Estimates, from a fitted model

Columns: ML-estimated bandgap [eV]; ML-estimated static dielectric constant; ML-estimated coefficient of thermal expansion [10⁻⁶/K]; ML-estimated volume per atom [Å³]; ML-estimated enthalpy of formation [eV/at.]
Co0.82Zn0.18O 2.8 15 12.8 9.85 -1.37
Fm-3m Ag9PbSb9S18.9Te0.1 1.6 43 18.8 23.1 -0.25
K4MoO5 3.4 9 27.7 17.99 -2.04
P63mc Be0.9Cd0.1S 4.2 8 7.2 15.23 -1.14
AgTe0.7Se0.3 0.50 18 21.9 24.7 -0.13
Zn0.86Ge0.14Te 1.7 12 9.6 28.5 -0.50
TlCu0.1Ag0.9Se2 0.8 16 7.7 27.8 -0.19
CsAgTe 1.5 9 26.9 36.7 -0.74
AgSiCN3 4.1 7.3 14.9 14.27 -0.20
GeTe1.9S0.1 0.47 16 14.5 31.3 -0.13
P0.8As0.2Se 2.2 9 24.4 26.3 -0.11
In0.1Ga0.9P 2.2 11 5.1 20.8 -0.50
Ce3Cu3Hg3GeS11 1.9 17 11.6 22.0 -1.12
Cs4Mg3MnBr12 4.9 7.1 32.4 33.1 -1.89
P63 Y3BTeO9 4.2 13 8.4 12.19 -3.05
ZnH4CdN4O10 3.9 5.8 25.2 11.18 -0.61
Sr2La2SiS5Se2 2.9 14 13.0 25.4 -2.08
Y2H0.03Na0.27O2.92 6.0 16 10.5 14.09 -3.72
Ba3Zr2Sn5S15 1.7 23 13.5 24.8 -1.32
lanthanum sulfide iodide 3.5 13 17.5 32.1 -2.22
Sr4TlIn3PdO11 2.5 18 10.6 14.14 -2.15
Ni0.3Sm0.7Bi2S6 0.9 40 13.0 23.4 -0.64
Eu0.95Ce0.05Cu2SiS4 2.4 10 10.6 19.85 -1.14
Ca3InP3 1.5 16 13.3 24.2 -1.10
Si0.01Ga0.99P 2.3 11 4.9 20.3 -0.52
AgAl5Se8 2.8 8 8.7 24.4 -0.98
Na2PtSe2 1.3 12 26.7 22.6 -0.88
Cu1.9Ni0.1O 2.4 7.6 1.2 12.68 -0.62
Eu2GaIN2 1.5 13 13.1 22.0 -1.22
Ba4Ti3Ta2O15 3.5 50 9.8 13.87 -3.37
Pmmm Ba2Tb2Fe4O11 1.8 26 11.1 12.69 -2.65
Ba2La2Ag5SbS10 1.9 17 15.6 24.3 -1.24